# Approximate values from a learned model for materials that may not exist

ML-HSE06 hybrid DFT run on RaCaZr2O6 (I4mm) (remark: without LO-TO splitting) finished: top zone-centre optical mode = 790 1/cm
ML-r2SCAN meta-GGA run on LiTlS2 (I41/amd) (remark: without LO-TO splitting) finished: top zone-centre optical mode = 263 1/cm
ML-r2SCAN meta-GGA run on Lu7Tc15W (P63/mmc) (remark: without LO-TO splitting) finished: top zone-centre optical mode = 315 1/cm
ML-r2SCAN meta-GGA run on Ti4OTe3 (Pm-3m) (remark: without LO-TO splitting) finished: top zone-centre optical mode = 351 1/cm
ML-r2SCAN meta-GGA run on K2Mg2PoO6 (C2/m) (remark: without LO-TO splitting) finished: top zone-centre optical mode = 596 1/cm
ML-r2SCAN meta-GGA run on Dy16LuMg7Ir8S48 (P4/mmm) (remark: without LO-TO splitting) finished: top zone-centre optical mode = 418 1/cm
ML-r²SCAN+rVV10 run on In2CF2 (P-3m1) (remark: without LO-TO splitting) finished: top zone-centre optical mode = 685 1/cm
ML-HSEsol run on Ra2Li10LaAs3P4 (P63mc) (remark: without LO-TO splitting) finished: top zone-centre optical mode = 479 1/cm